Rough figures, taken from calculations and perturbed at random

monoclinic HfZrO<sub>4</sub> (HZO) (space group Pc), (Sc<sub>Hf</sub> + Ga<sub>Hf</sub>) complex, ordered arrangement of the alloy atoms by approximate HSE06 → pairing energy (Fermi level in the middle of the gap, positive = bound) 0.17 eV
cubic scandium oxide, (V<sub>O</sub> + F<sub>O</sub>) complex by approximate HSE06 → pairing energy (F<sub>O</sub><sup>•</sup> + V<sub>O</sub><sup>×</sup> → (F<sub>O</sub>–V<sub>O</sub>)<sup>•</sup>, positive = bound) 0.36 eV
beta-Ga2O3 (space group C2/m), C on O's site next to interstitial H by approximate HSE06 (remark: the host may rearrange around C_O(+2)) → pairing energy (C<sub>O</sub><sup>••</sup> + H<sub>i</sub><sup>•</sup> → (C<sub>O</sub>–H<sub>i</sub>)<sup>•••</sup>, positive = bound) 0.43 eV
m-zirconia, (F<sub>i</sub> + Ge<sub>Zr</sub>) complex by approximate HSE06 (remark: Ge_Zr–F_i can rearrange into a lower defect; the host may rearrange around F_i(0); F_i can rearrange into a lower defect) → pairing energy (neutral defects, positive = bound) 0.94 eV
alpha-quartz silica (space group P3<sub>2</sub>21), (Zr<sub>Si</sub> + S<sub>O</sub>) complex by approximate HSE06 → pairing energy (Fermi level in the middle of the gap, positive = bound) 0.04 eV
diamond-cubic Ge (space group Fd-3m), C on Ge's site next to S on Ge's site by approximate HSE06 → pairing energy (neutral defects, positive = bound) 1.27 eV
o-hafnium oxide (space group Pca2<sub>1</sub>), (Sr<sub>Hf</sub> + F<sub>O</sub>) complex by approximate HSE06 → pairing energy (Fermi level in the middle of the gap, positive = bound) 0.74 eV
wurtzite gallium nitride (space group P6<sub>3</sub>mc), (Be<sub>i</sub> + Cd<sub>Ga</sub>) complex by approximate HSE06 → pairing energy (Fermi level at the valence band maximum, positive = bound) 1.06 eV